Machine-learning estimates:

Ca2Ir2GaSn3 (Cm) by ML-r2SCAN → imaginary part of the interband dielectric function at 2 eV 13.2